Surrogate-model predictions

Formula, Theory, Remark, Ideal work of separation (W_sep) [J m⁻²]
I-4 Ti3Ge(110) on Pm-3n Nb3Pt(110), surrogate r²SCAN+rVV10, -, 3.93
Rh(111) deposited on hexagonal MoTe2(0001), surrogate r²SCAN+rVV10, this method failed a lab check: work of separation, 1.65